Compound; Symmetry; Theory; Valence spin splitting coefficient α [eV Å]
BaAg2GeSe4; I-42d; ML-r²SCAN + spin-orbit coupling; 0.075
FrRb4H5; Immm; ML-r²SCAN + spin-orbit coupling; 0.000
H15C13NClF2; Pmc2_1; ML-r²SCAN + spin-orbit coupling; 0.060
Bi3SbO3N2; Pnma; ML-r²SCAN + spin-orbit coupling; 0.000
CsMgAuS2; Cmme; ML-r²SCAN + spin-orbit coupling; 0.000
NaAcTe2; R-3m; ML-r²SCAN + spin-orbit coupling; 0.000
O2AlCuS5; Pnma; ML-r²SCAN + spin-orbit coupling; 0.000
Cs2RbSb3Se6; I-42m; ML-r²SCAN + spin-orbit coupling; 0.114